Estimates for ideal, clean interfaces

* Im-3m tungsten(111)/Pm-3m YZn(110): ML-estimated r2SCAN+rVV10 work of separation 3.39 J/m²
* P6/mmm LaGa2(10-12) on F-43m CdS(110): ML-estimated r2SCAN+rVV10 (remark: this method failed a lab check: work of separation) work of separation 1.67 J/m²
* C2 Ni5Ge3(100)/Pm-3m strontium zirconate (100): ML-estimated r2SCAN+rVV10 (remark: this method failed a lab check: work of separation) work of separation 1.58 J/m²
* Im-3m cesium(110)/Pnma lanthanum yttrium oxide (001): ML-estimated r2SCAN+rVV10 (remark: this method failed a lab check: work of separation) work of separation 0.3 J/m²
* C2/m tantalum diantimonide (001)/Pnma cesium sulfide (101): ML-estimated r2SCAN+rVV10 (remark: this method failed a lab check: work of separation) work of separation 0.63 J/m²
* Pm-3m HoHg(111)/Pnma germanium selenide (100): ML-estimated r2SCAN+rVV10 (remark: this method failed a lab check: work of separation) work of separation 2.14 J/m²
* P6_3/mmc niobium gallium carbide (0001)/P2_12_12_1 barium metasilicate (001): ML-estimated r2SCAN+rVV10 (remark: this method failed a lab check: work of separation) work of separation 0.98 J/m²
* P6_3/mmc titanium(10-10)/I4/mmm Ba2ZrO4(110): ML-estimated r2SCAN+rVV10 (remark: this method failed a lab check: work of separation) work of separation 2.11 J/m²
* Pm-3n Mo3Ge(110) on P6/mmm ZrB2(10-11): ML-estimated r2SCAN+rVV10 work of separation 4.39 J/m²
* P6_3/mmc zinc(0001)/Pm-3m YbHg(100): ML-estimated r2SCAN+rVV10 work of separation 2.04 J/m²
* I4/mmm VNi3(001)/Pnma chrome carbide (001): ML-estimated r2SCAN+rVV10 work of separation 5.6 J/m²
* Pm-3m YPt3(110) on I41/amd Sn(101): ML-estimated r2SCAN+rVV10 work of separation 3.4 J/m²
* P4/mmm BaNb4O6(100)/I4/mcm diiron boride (101): ML-estimated r2SCAN+rVV10 work of separation 3.46 J/m²
* P2_1/m Ir4Si5(001)/Pm-3m barium zirconate (100): ML-estimated r2SCAN+rVV10 (remark: this method failed a lab check: work of separation) work of separation 1.96 J/m²
* Pm-3m NbIr3(100)/Pm-3m LaMg(100): ML-estimated r2SCAN+rVV10 work of separation 4.27 J/m²
* P6_3/mmc cobalt(10-10)/C2/m magnesium metavanadate (001): ML-estimated r2SCAN+rVV10 (remark: this method failed a lab check: work of separation) work of separation 1.39 J/m²
* Pm-3m Ti3InN(110)/P4/mmm iron platinum (101): ML-estimated r2SCAN+rVV10 work of separation 4.11 J/m²
* Pnma palladium monosilicide (101)/Pnma strontium carbonate (100): ML-estimated r2SCAN+rVV10 (remark: this method failed a lab check: work of separation) work of separation 0.66 J/m²
* Fd-3m LaPt2(111)/Pnma lanthanum gallate (110): ML-estimated r2SCAN+rVV10 (remark: this method failed a lab check: work of separation) work of separation 2.49 J/m²
* Pm-3n trimolybdenum silicide (100)/Fm-3m tantalum nitride (100): ML-estimated r2SCAN+rVV10 work of separation 3.31 J/m²
* Fm-3m gold(110)/Ia-3d YAG(100): ML-estimated r2SCAN+rVV10 (remark: this method failed a lab check: work of separation) work of separation 1.08 J/m²
* P-1 HfZrO4(001) [baddeleyite (001)] on Pnma Cd2GeAs4(001): ML-estimated r2SCAN+rVV10 work of separation 0.7 J/m²
* Pm-3m YbIn(100)/P4mm barium titanate (100): ML-estimated r2SCAN+rVV10 (remark: this method failed a lab check: work of separation) work of separation 2.58 J/m²
* F-43m zinc selenide (110)/Fm-3m potassium oxide (111): ML-estimated r2SCAN+rVV10 work of separation 0.24 J/m²